These calculated values have been blurred a little, so none is exact

We ran approximate HSE06 on a zirconium atom occupying a hafnium site beside scandium in place of one hafnium atom in ferroelectric orthorhombic HfO2 and found that its neutral-state association energy is 0.12 eV. When the 1NN complex of Zr on the Al sublattice with one Hf atom in place of a host Al atom in alpha-Al2O3 is calculated with approximate HSE06, the energy lowering upon pairing, Hf_Al(0) + Zr_Al(-1) → Hf_Al–Zr_Al(-1) is 2.58 eV. We ran approximate HSE06 on a complex of substitutional C on the Si site and substitutional N on the Si site at nearest-neighbour separation in diamond cubic Si (Fd-3m) and found that its binding energy (positive if they attract) (C_Si(0) + N_Si(-1) → C_Si–N_Si(-1)) is 1.05 eV.